ML-r2SCAN meta-GGA predicts that Zn8B12O25 (space group Cm) has an ε∞ of 3.2.

ML-HSE06, on the structure from r2SCAN gives RuLa2LiO6 (space group P2_1/c) an ε∞ of 5.0.

ML-r2SCAN meta-GGA predicts that TiCr2Na3Se6 (space group Cm) has a high-frequency dielectric constant ε∞ (r2SCAN) of 8.

ML-HSE06 hybrid DFT predicts that ZnB2O4 (space group R3m) has an ε∞ of 3.0.

ML-r2SCAN meta-GGA gives ordered Mg0.5Cd0.5S (space group I-42d) an ε∞ of 4.5.

ML-r2SCAN and r2SCAN+rVV10 predicts that InAsSe3 (space group Cmc2_1) has an ε∞ of 13.

ML-HSE06 hybrid DFT gives RuCdBa3O6 (space group R-3c) an ε∞ of 4.5.

ML-HSE06 hybrid DFT gives Ni2CaO4 (space group I4_1/a) an ε∞ of 5.6.